Please note that all values here are machine-learned estimates of the indicated method's results, not actual calculations or measurements. Some random noise has been added.

Within the ML-predicted HSE06 approximation, the association energy (neutral pair from neutral constituents, positive = bound) for Al replacing Zn adjacent to Mo at an interstitial site (Al_{Zn}–Moᵢ) in cubic zinc telluride takes the value 0.4 eV.
Using ML-predicted HSE06, we find that the binding energy for neutral defects (energy cost of separating the pair) for Cr on Si's site next to Mo on Si's site in diamond cubic Si (Fd-3m) is 1.8 eV.
With ML-predicted HSE06, the capture energy (drop in energy on adding one neutral interstitial to the neutral cluster) for one C atom in an interstitial position bound to a dopant-vacancy complex of composition Sb4V in diamond-cubic Ge (Fd-3m) is 0.67 eV.
When the Mg-on-Ge substitution at the interface of Ge(001) with an overlayer of TiO2 (remark: an idealized interface; a learned potential made the glass) is treated with ML-predicted r²SCAN, the segregation energy (negative when the best interface site is more stable than a site inside the semiconductor) is -2.61 eV.
